Surrogate-model predictions

[ML-DFT (r2SCAN)] amorphous Ni59Si41 (remark: a learned potential made the glass): energy of formation from the elements = -0.4 eV/atom